Predictions of a model fitted to DFT (not calculations).

We ran ML-r2SCAN+U on orthorhombic Ba3Sr3V2O10 in Fdd2 and found that its hole mass is 16.3 m_e.
We ran ML-r2SCAN+rVV10 on hexagonal ordered Cs0.5K0.5S in P-62m and found that its hole mass is 2.66 m_e.
When KTl2Al3F12 in R-3m is calculated with ML-r²SCAN, the hole mass is 11.3 m_e.
We ran ML-r2SCAN+rVV10 on monoclinic CaH19C13N4Cl in P21/c and found that its hole mass is 6.4 m_e.
We ran ML-r²SCAN on triclinic NaTiO(VO4) in P-1 and found that its hole mass is 4.1 m_e.
When triclinic Ba14Zr7In2Cu14Te36Se5 in P-1 is calculated with ML-r2SCAN+rVV10, the hole mass is 1.51 m_e.
We ran ML-r2SCAN+rVV10 on trigonal FrRbAg2Po2 in P-3m1 and found that its hole mass is 0.35 m_e.
We ran ML-r2SCAN+rVV10 on orthorhombic Rb2LiAgO2 in Pnnm and found that its hole mass is 6.7 m_e.
When Ag2CdTiTeS3 in Cm is calculated with ML-r²SCAN, the hole mass is 0.82 m_e.
When triclinic C11H9F2N3O4 in P-1 is calculated with ML-r2SCAN+rVV10, the hole mass is 10.0 m_e.
We ran ML-r2SCAN+rVV10 on monoclinic CdInAsS in C2/m and found that its hole mass is 0.41 m_e.
We ran ML-r2SCAN+rVV10 on KInSiS4 in I-4 and found that its hole mass is 2.44 m_e.